# Surrogate-model predictions for real and hypothetical materials (not simulated directly)

Compound & Symmetry & Case & Functional & Remark & Result \\
\hline
SrF$_{2}$(111) (Fm$\bar{3}$m)/HfSiO$_{4}$(101) (I4$_{1}$/amd) heterojunction & - & - & ML-r2SCAN+rVV10 with HSE06 band edges & - & valence offset (film less substrate) -2.42 eV \\
a-SiO$_{2}$/(Tc,Zr)O$_{x}$/a-HfO$_{2}$ (interlayer with Tc:Zr = 50:50 and 3.6×10¹⁴ cations cm⁻²) & - & - & ML-r2SCAN meta-GGA & a learned potential made the glass; this method failed a lab check; the HfO2 is largely crystalline & threshold shift -0.204 V \\
Tl$_{6}$MgCl$_{8}$ & Fm$\bar{3}$m & - & ML-r2SCAN+rVV10 & - & mean electron effective mass 0.46 electron masses \\
Rb2Na2MgP2 & R-3m & - & ML-r2SCAN+rVV10 & - & hole mass 2.30 m_e \\
interface between crystalline TaAlN$_{2}$ and amorphous HfO$_{2}$, with 2 O/nm² at the interface & - & - & ML-r2SCAN meta-GGA & a learned potential made the glass; this method failed a lab check & effective work function 4.17 eV \\
SrLu$_{2}$Zr$_{3}$N$_{4}$O$_{20}$ & R$\bar{3}$ & at 300 K & ML-r2SCAN meta-GGA & - & isotopically pure lattice thermal conductivity 0.99 W/(m K) \\
chalcopyrite MgSnSb$_{2}$ & - & - & ML-r2SCAN meta-GGA & - & electronic permittivity by r2SCAN 12.0 \\
amorphous BiYN (atomic ratio Bi:Y:N = 71:8:21, 2.483 g/cm3) & - & - & ML-r2SCAN meta-GGA & a learned potential made the glass & static dielectric constant 26.0 \\
BaTa$_{6}$O$_{16}$ & Amm2 & - & ML-r2SCAN meta-GGA & - & formation energy -3.16 eV per atom \\
MgBe3O4 & Cm & Al on Be's site & ML-HSE06 hybrid DFT & further charges may be stable & transition level above valence band (+1/0) 6.50 eV \\
Ba$_{3}$Hf$_{2}$TiNi$_{6}$S$_{10}$O$_{5}$ & P$\bar{1}$ & - & ML-r2SCAN+U and HSE06 & - & static dielectric constant 16.2 \\
Er$_{3}$CuSnS$_{7}$ & P6$_{3}$ & N replacing S (NS) & ML-r2SCAN with HSE06 band edges & further charges may be stable; 4f levels left out & transition level above valence band (0/-1) 0.78 eV \\
Hg$_{0.0625}$Zn$_{0.0625}$Mg$_{0.875}$Te/CdSTe (Te content 62.5%) heterojunction grown on CdTe(001) & - & - & ML-HSE06+SOC & this method failed a lab check & hole barrier from the first layer into the second -0.36 eV \\
PbNpO2(WO3)2 & C2/m & - & ML-r2SCAN+rVV10 & - & mean electron effective mass 3.9 electron masses \\
ZnPdCN & R$\bar{3}$ & (21$\bar{3}$1) surface & ML-r2SCAN meta-GGA & - & surface energy 0.57 J/m² \\
Al$_{3}$GaO$_{6}$ & Ia$\bar{3}$ & vacancy-mediated O self-diffusion, ion charge: -2, path: the easiest & ML-HSE06 on a learned potential's paths & - & migration barrier 1.37 eV \\
Sr$_{3}$AgAl$_{4}$ & Pmmn & (001) surface & ML-r2SCAN meta-GGA & - & work function 2.43 eV \\
Pa(110) (I4/mmm)/LiO(10$\bar{1}$0) (P6$_{3}$/mmc) junction & - & - & ML-r2SCAN+rVV10 & this method failed a lab check & work of separation 6.07 J/m² \\
Li$_{6}$Sr$_{2}$MgO$_{6}$ & P$\bar{1}$ & - & ML-r2SCAN meta-GGA & - & predicted band gap 4.82 eV \\
RhBi$_{2}$ on an AlGaN$_{2}$(000$\bar{1}$) substrate & - & - & ML-r2SCAN meta-GGA & - & interface energy 2.20 J/m² \\
amorphous As14Sb27S47Se12 & - & - & ML-r2SCAN+rVV10 & a learned potential made the glass & density 4.05 g/cm³ \\
NaBTe2 & R-3c & (10-11) surface & ML-r2SCAN+rVV10 & - & ionization potential 5.04 eV \\
CuCr$_{5}$Se$_{8}$ & F$\bar{4}$3m & (100) surface & ML-RPBE & - & adsorption energy of H by RPBE 0.16 eV \\
BaO(001)/Ca(111) interface & - & - & ML-r2SCAN+rVV10 with HSE06 band edges & - & electron barrier 0.05 eV \\
ZnGa$_{2}$GeN$_{4}$ & I$\bar{4}$2m & Li replacing Zn (LiZn) & ML-HSE06 hybrid DFT & further charges may be stable & transition level above valence band (0/-1) 0.38 eV \\
BaCoAuP & P4/nmm & - & ML-r2SCAN meta-GGA & - & predicted band gap 0.00 eV \\
NbS$_{2}$/ML SnO & - & - & ML-r2SCAN+rVV10 & - & unrelaxed work of separation 0.30 J/m² \\
Sr3Mo on amorphous HfO2 & - & - & ML-r2SCAN meta-GGA & a learned potential made the glass & unrelaxed work of separation 2.67 J/m² \\
In5W8O20 & P21/c & - & ML-r2SCAN+rVV10 & - & shear modulus 44.1 GPa \\
TiBeSi & P$\bar{6}$m2 & (20$\bar{2}$1) surface & ML-BEEF-vdW, on RPBE's structures & - & adsorption energy of O by BEEF-vdW -2.71 eV \\
CaInSn$_{4}$ & Cmmm & neutral vacant Ca site (VCa), Ca-rich & ML-r2SCAN meta-GGA & - & formation energy 2.27 eV \\
KBr(100) (Fm$\bar{3}$m)/CsO(010) (Immm) heterojunction & - & - & ML-r2SCAN+rVV10 with HSE06 band edges & - & valence offset (film less substrate) -2.95 eV \\